Rough figures, taken from calculations and perturbed at random

Task: estimate the approximate HSE06 hybrid DFT result for F(O)-N(O) in bixbyite In2O3 [No. 206] (remark: F_O–N_O(+5) may not be converged).
Answer: binding energy (positive if they attract) (F_O(+1) + N_O(+4) → F_O–N_O(+5)) -1.41 eV

Q: What does approximate HSE06 hybrid DFT give for O vacancy in monoclinic HfO2 [P21/c]?
A: The transition level below conduction band (+2/+1) is 1.86 eV.

Q: What does approximate HSE06 hybrid DFT give for Ca(Zr)-Cl(O) in m-ZrO2 (remark: the host may rearrange around Ca_Zr–Cl_O(+3); Ca_Zr–Cl_O(+3) may not be converged; the host may rearrange around Ca_Zr(0); the host may rearrange around Cl_O(+3))?
A: The binding energy (positive if they attract) (Ca_Zr(0) + Cl_O(+3) → Ca_Zr–Cl_O(+3)) is 1.14 eV.

Task: estimate the approximate HSE06 hybrid DFT result for Ge on Ga's site next to a vacancy of Ga in β-Ga2O3 [C2/m] (remark: the host may rearrange around Ge_Ga–v_Ga(+1)).
Answer: transition level above valence band (+1/0) 1.07 eV

Task: estimate the approximate r2SCAN meta-GGA result for Sn(i) diffusion in diamond-cubic Ge [No. 227] (q = 0) (remark: The lowest form's or the saddle's largest moves, in the smaller cell and then in HSE06, add up to over 0.8 Å, so HSE06's value is less sure).
Answer: migration barrier (in all three dimensions) 0.61 eV

Task: estimate the approximate HSE06 hybrid DFT result for Mg on Zn's site next to Zn on Ga's site in InGaZnO4 [P2/m] (an ordered alloy).
Answer: transition level above valence band (0/-1) 0.39 eV

Task: estimate the approximate HSE06 hybrid DFT result for C(S)-Ta(Mo) in molybdenite (MoS2) [No. 194].
Answer: binding energy (positive if they attract) (C_S(-1) + Ta_Mo(-1) → C_S–Ta_Mo(-2)) -0.85 eV

Task: estimate the approximate HSE06 hybrid DFT result for Ga(Si)-Vac(C) in 4H-SiC.
Answer: binding energy (positive if they attract) (Fermi level at the valence band's top) 1.89 eV

Q: What does approximate HSE06 hybrid DFT give for Sn(Ga)-H(i) in zinc-blende GaAs?
A: The binding energy (positive if they attract) (Fermi level at the valence band's top) is -0.25 eV.

Task: estimate the approximate r2SCAN meta-GGA result for Cl(i) diffusion in orthorhombic Si2N2O [No. 36] (q = +1).
Answer: migration barrier (along [0 0 1]) 0.99 eV

Q: What does approximate HSE06 hybrid DFT give for Cl(O)-Vac(Cu) in cuprite Cu2O?
A: The transition level above valence band (0/-1) is 1.88 eV.

Task: estimate the approximate r2SCAN meta-GGA result for B(i) diffusion in bulk 2H-WSe2 [No. 194] (q = -1).
Answer: migration barrier (within the (0 0 1) plane) 1.09 eV

Task: estimate the approximate HSE06 hybrid DFT result for La on Hf's site next to Ti on Hf's site in HfZrO4 [Pc] (an ordered alloy).
Answer: transition level below conduction band (-1/-2) 1.4 eV

Task: estimate the approximate HSE06 hybrid DFT result for H(i) diffusion in rhombohedral YOF [No. 166] (q = +1).
Answer: migration barrier (within the (0 0 1) plane) 0.2 eV

Q: What does approximate r2SCAN meta-GGA give for Ca(i) diffusion in θ-Al2O3 [No. 12] (q = +2)?
A: The migration barrier (along [0 1 0]) is 1.85 eV.

Task: estimate the approximate HSE06 hybrid DFT result for Sb migration by the interstitial mechanism in ZnTe [F-43m] (zinc-blende, charge -1) (remark: The final single points moved r2SCAN's barrier by +0.14 eV, so it depends on the k-points, or on which electronic state a run finds).
Answer: migration barrier (in all three dimensions) 0.62 eV